compound	symmetry	system	method	result
BaMn2AsP	I4mm, No. 107	temperature: 300 K	ML-r2SCAN	median v_g (heat carriers) 2.02 km/s
Ni2Ti3Nb(PO4)6	P1, No. 1	-	ML-r2SCAN+U shifted to the HSE06 gap	predicted absorption onset relative to the band gap 0.012 eV